Neural-network predictions for materials that may not exist:

ML-r²SCAN+rVV10 with HSE06 band edges run on In3AlAs4 (space group P-43m), Pd on Al's site, in the growth that favours it most (remark: further charges may be stable) finished: defect formation energy E^f for a mid-gap Fermi level = 2.2 eV
ML-r²SCAN with HSE06 band edges run on Bi2TiO5 (space group Cmc21), interstitial O, in the growth that favours it most (remark: further charges may be stable) finished: defect formation energy E^f for a mid-gap Fermi level = 1.3 eV
ML-r²SCAN with HSE06 band edges run on La2OSeF2 (space group R-3m, no. 166), Pr_La, at the allowed chemical potentials that minimize its formation energy (remark: further charges may be stable) finished: defect formation energy E^f for a mid-gap Fermi level = 0.1 eV
ML-r²SCAN with HSE06 band edges run on zinc silicate-II, N_O, at the allowed chemical potentials that minimize its formation energy (remark: further charges may be stable) finished: defect formation energy E^f for a mid-gap Fermi level = 2.2 eV
ML-r²SCAN with HSE06 band edges run on Gd2Y21MgIn7O46 (space group Cmc2_1, no. 36), H_i, at the allowed chemical potentials that minimize its formation energy (remark: further charges may be stable) finished: defect formation energy E^f for a mid-gap Fermi level = 0.4 eV
ML-r²SCAN with HSE06 band edges run on CdSe (space group F-43m), Cd vacancy, in the growth that favours it most (remark: further charges may be stable) finished: defect formation energy E^f for a mid-gap Fermi level = 1.7 eV
an ML model of the study of a defect (r²SCAN, against HSE06's band edges, with one trapped carrier's self-interaction removed) run on LiAlSi2N4 (space group Pbca, no. 61), C_N (remark: further charges may be stable) finished: defect formation enthalpy at mid-gap E_F under the growth conditions most favourable to the defect = 1.3 eV
ML-r²SCAN with HSE06 band edges run on Hf2N2O (space group P-3m1, no. 164), S_O, at the allowed chemical potentials that minimize its formation energy (remark: further charges may be stable) finished: defect formation energy E^f for a mid-gap Fermi level = 2.1 eV